crystal	symmetry	system	theory	result
AcCu2In	#225	(331) surface plane	ML-RPBE	Ead of H using RPBE -0.39 eV
FeCuMo2Pt2O10	#63	(110) surface plane	ML-r2SCAN	ΔE_ads(H2O) at the r²SCAN level -1.03 eV